triclinic BaSr$_{15}$In$_{16}$O$_{40}$ [P1], (01-1) facet / an ML model of the study of adsorption in HSE06+D4 (starting from r2SCAN+rVV10's structures) / adsorption energy of S by HSE06+D4: -0.42 eV